| formula | symmetry | functional | 12 component of the elastic stiffness tensor in Voigt notation [GPa] |
|---|---|---|---|
| Ba3PdTa2O9 | C2/m | ML-r²SCAN+U | 93 |
| AgAsS$_{2}$ | No. 15 | ML-DFT (r2SCAN) | 18 |
| Mg$_{2}$Pd$_{2}$Al | No. 12 | ML-DFT (r2SCAN) | 85 |
| RuCoLa$_{2}$Si$_{2}$ | No. 115 | ML-DFT (r2SCAN) | 57 |
| WMoY$_{4}$S$_{10}$ | No. 187 | ML-r²SCAN+rVV10 and r²SCAN | 54 |
| Pt$_{2}$Al$_{3}$Mn$_{3}$ | No. 65 | ML-DFT (r2SCAN) | 101 |
| MnTi$_{3}$Te$_{6}$ | No. 148 | ML-DFT (r2SCAN) | 20 |
| Al$_{3}$ZnNd | No. 107 | ML-DFT (r2SCAN) | 47 |
| Ni$_{3}$MgSi$_{2}$ | No. 191 | ML-DFT (r2SCAN) | 91 |
| Pd$_{6}$Zn$_{3}$Sc$_{2}$Zr | No. 225 | ML-DFT (r2SCAN) | 132 |
| Mn$_{5}$WZn$_{4}$ | No. 123 | ML-DFT (r2SCAN) | 68 |
| GaRh$_{2}$Sc | No. 123 | ML-DFT (r2SCAN) | 139 |
| GeSiSb | No. 129 | ML-DFT (r2SCAN) | 36 |
| CuAgAsO$_{4}$ | No. 82 | ML-DFT (r2SCAN) | 70 |
| Au$_{2}$Pd$_{3}$Y | No. 164 | ML-DFT (r2SCAN) | 120 |
| Co$_{3}$Zn$_{7}$Sr$_{2}$O | No. 146 | ML-DFT (r2SCAN) | 52 |
| Sn$_{3}$Ti$_{3}$Mg$_{4}$S$_{16}$ | No. 12 | ML-r²SCAN+U | 32 |
| RuNi$_{2}$NbTa$_{3}$Hf | No. 115 | ML-DFT (r2SCAN) | 160 |
| Cu$_{4}$Te$_{2}$SeS | No. 121 | ML-DFT (r2SCAN) | 69 |
| Pd8AgAs2 | R-3m | ML-DFT (r2SCAN) | 132 |
| ScYLi$_{2}$O | No. 123 | ML-r²SCAN+rVV10 | 36 |
| HfH$_{2}$ | No. 139 | ML-DFT (r2SCAN) | 114 |
| C$_{17}$H$_{23}$Li$_{2}$N$_{3}$O$_{2}$Mg | No. 1 | ML-r²SCAN+rVV10 | 9 |
| PbHf$_{4}$Si$_{3}$ | No. 25 | ML-DFT (r2SCAN) | 105 |